{"formula": "Zn4O3S", "sg": "I-42m", "xc": "ML-r2SCAN+rVV10", "electron effective mass [electron masses]": 0.197}
{"formula": "SrEu(OH)2Br2", "sg": "Cm", "xc": "ML-r2SCAN", "electron effective mass [electron masses]": 0.39}
{"formula": "Zn2MnTa2O8", "sg": "P-1, #2", "xc": "ML-r2SCAN+U", "electron effective mass [electron masses]": 3.5}
{"formula": "Ba4GeAt4", "sg": "C2/m, #12", "xc": "ML-r2SCAN+rVV10", "electron effective mass [electron masses]": 0.50}
{"formula": "CuRb2Br2Cl2", "sg": "Cmce, #64", "xc": "ML-r2SCAN+U+rVV10", "electron effective mass [electron masses]": 4.9}
{"formula": "Hg3GeTe2F6", "sg": "P-3m1, #164", "xc": "ML-r2SCAN+rVV10", "electron effective mass [electron masses]": 0.53}
{"formula": "Pu2FrCl7", "sg": "Cmmm, #65", "xc": "ML-r2SCAN+rVV10", "electron effective mass [electron masses]": 14.3}
{"formula": "V2BaF12", "sg": "P21/c, #14", "xc": "ML-r2SCAN+rVV10", "electron effective mass [electron masses]": 26.9}
{"formula": "AgC3N4H2", "sg": "Pna21", "xc": "ML-r2SCAN", "electron effective mass [electron masses]": 4.6}
{"formula": "AlUScAc2O9", "sg": "P21/c, #14", "xc": "ML-r2SCAN", "electron effective mass [electron masses]": 30}
{"formula": "Cs4PbBr6", "sg": "Pm", "xc": "ML-r2SCAN+rVV10", "electron effective mass [electron masses]": 1.26}
{"formula": "Na2SbYTe4", "sg": "P2/m, #10", "xc": "ML-r2SCAN+rVV10", "electron effective mass [electron masses]": 0.31}
{"formula": "MgBr2·6H2O", "sg": "P321, #150", "xc": "ML-r2SCAN+rVV10", "electron effective mass [electron masses]": 0.42}
{"formula": "WScN3", "sg": "C2/c, #15", "xc": "ML-r2SCAN, over all directions", "electron effective mass [electron masses]": 1.42}
{"formula": "W2K4OCl10", "sg": "P-1, #2", "xc": "ML-r2SCAN+U", "electron effective mass [electron masses]": 15.4}
{"formula": "CoKRbCl4", "sg": "P21/m, #11", "xc": "ML-r2SCAN+U", "electron effective mass [electron masses]": 33}